LaZn4Zr in P6/mmm, #191 / ML-DFT (r2SCAN) / bulk modulus B_0 82 GPa